Machine-learning estimates, not calculations

ML-estimated r2SCAN+rVV10 run on AgMg(110) on CuAl2-structured Ta2B(101) (remark: this method has passed no lab check, and failed one on pairs that react) finished: work of separation = 2.8 J/m²
ML-estimated r2SCAN+rVV10 run on hexagonal Nb2AlC(0001)/tetragonal SrGa4(101) junction finished: work of separation = 3.43 J/m²
ML-estimated r2SCAN+rVV10 run on cubic Ni(111)/tetragonal Hf2Si(211) junction finished: work of separation = 4.36 J/m²
ML-estimated r2SCAN+rVV10 run on Pm-3m TbZn(110) on Cmcm ZrSi2(021) finished: work of separation = 2.44 J/m²